formula, symmetry, case, theory, remark, result
SnSb3, C2/m, "Sn/Sb site exchange, charge: 0", ML-r2SCAN+rVV10, -, energy to exchange two nearby atoms 0.27 eV
amorphous Ga0.6Al0.23La0.17O1.147N0.235, -, -, an ML model of a learned potential, -, density 4.50 g/cm³
film of Ni(111) on CoSi(001), -, -, ML-r2SCAN+rVV10, this method failed a lab check, work of separation 4.07 J/m²
SiAsS, P21/c, -, ML-r2SCAN and r2SCAN+rVV10, -, static permittivity 8.0